# Predictions of a model fitted to DFT (not first-principles results)

| compound | functional | result |
|---|---|---|
| In0.5Ga0.5As0.9375Sb0.0625–InAs0.4375P0.5625 heterointerface, coherently strained to (001)-oriented GaAs0.5625Sb0.4375 | ML-HSE06+SOC | predicted band gap of In0.5Ga0.5As0.9375Sb0.0625 0.57 eV |
| In0.6875Al0.25Ga0.0625P–Hg0.4375Cd0.0625Mg0.5S0.4375Te0.5625 heterointerface, coherently strained to (110)-oriented In0.482Al0.518As | ML-HSE06+SOC | predicted band gap of In0.6875Al0.25Ga0.0625P 1.64 eV |
| In0.4375Ga0.5625As0.5625P0.4375–Ge heterointerface, coherently strained to (001)-oriented GaAs | ML-HSE06+SOC | predicted band gap of In0.4375Ga0.5625As0.5625P0.4375 1.26 eV |
| GaSb–In0.1875Al0.8125As heterointerface, coherently strained to (001)-oriented InAs | ML-HSE06+SOC | predicted band gap of GaSb 0.60 eV |
| In0.9375Al0.0625As0.25P0.75–InSb heterointerface, coherently strained to (001)-oriented Al0.9375Ga0.0625Sb | ML-HSE06+SOC | predicted band gap of In0.9375Al0.0625As0.25P0.75 0.65 eV |
| Si0.59375Ge0.40625–Si0.84375Ge0.15625 heterointerface, coherently strained to (001)-oriented Ge0.90625Sn0.09375 | ML-HSE06+SOC | predicted band gap of Si0.59375Ge0.40625 0.403 eV |
| AlAs0.875P0.125–GaAs0.1875Sb0.8125 heterointerface, coherently strained to (001)-oriented ZnTe | ML-HSE06+SOC | predicted band gap of AlAs0.875P0.125 1.16 eV |
| In0.125Al0.875P–Al0.75Ga0.25P heterointerface, coherently strained to (001)-oriented In0.125Ga0.875P | ML-HSE06+SOC | predicted band gap of In0.125Al0.875P 2.21 eV |